Neural-network predictions for real and hypothetical materials

Crystal & Space group & Theory & Mean phonon frequency [cm-1] \\
\hline
Co3Np2S2 & R-3m & ML-r²SCAN & 181 \\
BAsO3 & No. 14 & ML-r²SCAN+rVV10 & 527 \\
Ra4Cu2Sc2O9 & No. 69 & ML-r²SCAN & 256 \\
HgAl2Se4 & No. 227 & ML-r²SCAN & 169 \\
Hf2Zn & I4/mcm & ML-r²SCAN & 122 \\
Mn4Hf4O11 & No. 6 & ML-r²SCAN & 318 \\
BaAs4O12 & No. 229 & ML-r²SCAN+U & 393 \\
Na2SrZn2O4 & No. 12 & ML-r²SCAN & 267 \\
CsSbClF3 & No. 61 & ML-r²SCAN & 186 \\
Sc6SO12 & R-3 & ML-r²SCAN & 418 \\
WSb5O12 & C2/m & ML-r²SCAN+U+rVV10 & 348 \\
SrZr3O4F6 & No. 225 & ML-r²SCAN & 326 \\
LiAl3Sn2O9 & No. 227 & ML-r²SCAN & 435 \\
antifluorite Be2C & - & ML-r²SCAN & 625 \\
ScZn3N3 & No. 194 & ML-r²SCAN & 315 \\
CdCuO2 & No. 123 & ML-r²SCAN & 270 \\
MgSnAs2 & No. 122 & ML-r²SCAN+rVV10 & 176 \\
Na5Tb4Si4O16Br & No. 82 & ML-r²SCAN & 384 \\
BaFeSe2F & P21/m & ML-r²SCAN & 152 \\
CuGaP & F-43m & ML-r²SCAN+rVV10 & 182 \\
Rb2Pt2O5 & No. 15 & ML-r²SCAN+rVV10 & 325 \\
Sr4AuAsS2 & No. 139 & ML-r²SCAN & 124 \\
CaSc2Sn2 & No. 164 & ML-r²SCAN+rVV10 & 148 \\
LaSe2 & No. 14 & ML-r²SCAN+rVV10 & 124 \\